According to ML-r2SCAN+rVV10, Cs5GeP4S12 in P42/m has a S-wave velocity V<sub>S</sub> of 1.51 km s⁻¹.

At the ML-r²SCAN level, Ba<sub>8</sub>TiBe<sub>2</sub>V<sub>2</sub>O<sub>24</sub> in P-1, triclinic shows a S-wave velocity V<sub>S</sub> of 2.44 km s⁻¹.

According to ML-r²SCAN, Pd<sub>5</sub>BiSn in P4/mmm, tetragonal has a S-wave velocity V<sub>S</sub> of 1.67 km s⁻¹.

According to ML-r²SCAN, Sr<sub>3</sub>Bi<sub>2</sub>O<sub>6</sub> in R32, rhombohedral has a S-wave velocity V<sub>S</sub> of 1.93 km s⁻¹.